Machine-learning estimates, not calculations

Task: estimate the estimated r2SCAN+rVV10 result for the SrHfO3(010)/Li3TaO4(001) interface.
Answer: W_sep 2.4 J m-2

Task: estimate the estimated r2SCAN+rVV10 result for Fm-3m HoAs(100) on P-43n Ag3PO4(110) (remark: this method failed a lab check: work of separation).
Answer: W_sep 1.7 J m-2

Q: What does estimated r2SCAN+rVV10 give for the BiOF(001)/AlAs(100) interface?
A: The W_sep is 0.8 J m-2.

Q: What does estimated r2SCAN+rVV10 give for the ZrPtGe(001)/TiW(111) [bcc (111)] interface?
A: The W_sep is 4.7 J m-2.

Task: estimate the estimated r2SCAN+rVV10 result for the YbPd(111)/fcc Co(110) interface.
Answer: W_sep 2.7 J m-2

Q: What does estimated r2SCAN+rVV10 give for Fd-3m TiW(110) [bcc (110)] on R-3m RbNdSe2(10-14) (remark: this method failed a lab check: work of separation)?
A: The W_sep is 1.4 J m-2.

Task: estimate the estimated r2SCAN+rVV10 result for Pt(001) on Mo2N(001) (anti-anatase structure) (remark: this method has passed no lab check, and failed one on pairs that react).
Answer: W_sep 4.2 J m-2

Task: estimate the estimated r2SCAN+rVV10 result for Fddd TiSi2(010) on P63/mmc Pm(0001).
Answer: W_sep 2.7 J m-2

Task: estimate the estimated r2SCAN+rVV10 result for the orthorhombic perovskite-type LaInO3(100)/Ir(001) interface (remark: this method failed a lab check: a work of adhesion's change between two substrates).
Answer: W_sep 2.4 J m-2

Task: estimate the estimated r2SCAN+rVV10 result for the HoS(100)/HfRu(111) interface.
Answer: W_sep 2.6 J m-2

Q: What does estimated r2SCAN+rVV10 give for the V5Si3(100)/PbS(100) interface (remark: this method failed a lab check: work of separation)?
A: The W_sep is 2.6 J m-2.

Task: estimate the estimated r2SCAN+rVV10 result for the AcOCl(001)/MgF2(100) interface.
Answer: W_sep 0.5 J m-2

Q: What does estimated r2SCAN+rVV10 give for the NaO(10-10)/Li2Se(110) interface?
A: The W_sep is 1.3 J m-2.

Task: estimate the estimated r2SCAN+rVV10 result for the hexagonal Si3N4(10-10)/NaHoS2(10-14) interface.
Answer: W_sep 1.4 J m-2

Q: What does estimated r2SCAN+rVV10 give for the CuS(0001)/Ru2Si(001) interface?
A: The W_sep is 2.4 J m-2.

Q: What does estimated r2SCAN+rVV10 give for Pm-3m ScAl3(100) on I4/mmm TiAl3(001)?
A: The W_sep is 3 J m-2.

Task: estimate the estimated r2SCAN+rVV10 result for the bcc W(100)/ZnTe(110) interface (remark: this method failed a lab check: work of separation).
Answer: W_sep 2.3 J m-2

Task: estimate the estimated r2SCAN+rVV10 result for P63/mmc V2AlC(0001) on Pm-3m ThRh3(110).
Answer: W_sep 5.1 J m-2

Task: estimate the estimated r2SCAN+rVV10 result for the Ba2MgWO6(100)/Sr2TiO4(001) interface.
Answer: W_sep 2.8 J m-2

Q: What does estimated r2SCAN+rVV10 give for the TiAl3(001)/HfSiS(001) interface?
A: The W_sep is 1.5 J m-2.

Task: estimate the estimated r2SCAN+rVV10 result for the TaB(111)/RuGa2(010) interface (remark: this method failed a lab check: work of separation).
Answer: W_sep 3.4 J m-2

Q: What does estimated r2SCAN+rVV10 give for Fm-3m Pt(100) on R-3m KLaO2(10-14) (remark: this method failed a lab check: work of separation)?
A: The W_sep is 1.1 J m-2.

Task: estimate the estimated r2SCAN+rVV10 result for the MnP-type NiSi(011)/Ba(110) interface (remark: this method has passed no lab check, and failed one on pairs that react).
Answer: W_sep 2.3 J m-2

Task: estimate the estimated r2SCAN+rVV10 result for P6/mmm NbB2(10-11) on P6222 TaGe2(0001).
Answer: W_sep 3.1 J m-2

Task: estimate the estimated r2SCAN+rVV10 result for the LiGa(100)/Sn(100) interface.
Answer: W_sep 1.3 J m-2

Q: What does estimated r2SCAN+rVV10 give for Ibam Ba2ZnSb2(010) on P42/nmc HfO2(001)?
A: The W_sep is 0.9 J m-2.

Q: What does estimated r2SCAN+rVV10 give for the V3Si(110)/TbMg(111) interface?
A: The W_sep is 3.1 J m-2.

Q: What does estimated r2SCAN+rVV10 give for the K(110)/V8N(100) interface?
A: The W_sep is 1 J m-2.

Task: estimate the estimated r2SCAN+rVV10 result for the Co2B(101)/RuB2(110) interface.
Answer: W_sep 4.2 J m-2